Estimated by a model fitted to DFT

* Ni$_2$B(110)/KCuO$_2$(010) interface: ML-r2SCAN+rVV10 (remark: this method failed a lab check: work of separation) interface separation energy 0.42 J/m²
* 6H SiC(0001)B on R-3m RbHoO2(0001): ML-r2SCAN+rVV10 interface separation energy 0.8 J/m²
* AgMg(110) on Ni2Si(101) (Co2Si structure): ML-r2SCAN+rVV10 (remark: this method has passed no lab check, and failed one on pairs that react) work of interfacial separation per unit area 2.58 J/m²
* VB(010)/TmAu(110) interface: ML-r2SCAN+rVV10 interface separation energy 3.38 J/m²
* Ta$_5$B$_6$(010)/Hf(0001) interface: ML-r2SCAN+rVV10 interface separation energy 5.6 J/m²
* CdBr$_2$(0001) [4H polytype]/Ge(111) interface: ML-r2SCAN+rVV10 interface separation energy 0.35 J/m²
* ThN(100)/VH$_2$(111) interface: ML-r2SCAN+rVV10 interface separation energy 1.98 J/m²
* InP(110)/Sr$_3$SiO(100) interface: ML-r2SCAN+rVV10 interface separation energy 1.39 J/m²